A fitted model's guesses for materials that may not exist (not first-principles results)

ML-r2SCAN+rVV10 run on CuAlGeSe₄ (C2, no. 5) finished: V/N = 23 Å³ per atom